compound & space group & case & functional & remark & result \\
\hline
NaMgBeF5 & #15 & - & ML-r2SCAN & - & predicted band gap 7.71 eV \\
amorphous C58La22H14N6 at 2.376 g/cm³ & - & - & ML-r2SCAN+rVV10 & a learned potential made the glass & formation energy -0.37 eV/atom \\
MgHf2 & #191 & - & ML-r2SCAN & - & bulk modulus 86 GPa \\
orthorhombic LaAsTe(101)/rhombohedral Bi2Se3(0001) junction & - & - & ML-r2SCAN+rVV10 with HSE06 band edges & - & valence offset (film less substrate) 0.94 eV \\
K in the Ir matrix (T = 750 K) & - & - & ML-r2SCAN & - & free energy of segregation to grain boundaries -2.10 eV \\
C8H7BrO & #9 & - & ML-r2SCAN+rVV10 & - & hole mass 6.8 m_e \\
a-Al2O3–largely disordered HfNi interface, with 7 O/nm² at the interface & - & - & ML-r2SCAN & a learned potential made the glass & unrelaxed work of separation 3.50 J/m² \\
Ta2O5-HfO2 glass (molar ratio 92.3:7.7) & - & - & ML-r2SCAN+rVV10 & a learned potential made the glass & Young's modulus 94 GPa \\
a-SiO2–W3Ca interface & - & - & ML-r2SCAN & a learned potential made the glass & unrelaxed work of separation 2.26 J/m² \\
MgSe & #216 & substitutional aluminum on the magnesium site (Al_Mg) & an ML model of the study of a defect (r2SCAN+rVV10, against HSE06's band edges, with one trapped carrier's self-interaction removed) & further charges may be stable & defect's formation energy in mid-gap, under the growth that favours it -0.45 eV \\
ZnO–SnO2–Ga2O3–Al2O3 glass (64.8 mol% ZnO, 21.6 mol% SnO2, 7.4 mol% Ga2O3, 6.2 mol% Al2O3) & - & - & ML-r2SCAN+rVV10 & a learned potential made the glass & density 5.55 g/cm³ \\
(001) CuZnS2 surface & #122 & - & ML-r2SCAN & - & work function 5.91 eV \\